# Approximate values from a learned model for materials that may not exist (not calculations)

Dy3HoAl4B16 in Pbam | ML-r2SCAN | gravimetric heat capacity at constant volume (298 K): 0.41 J g⁻¹ K⁻¹
Ba2Ge2Al in C2/m | ML-r2SCAN | root-mean-square Fermi velocity: 3.4 ×10⁵ m/s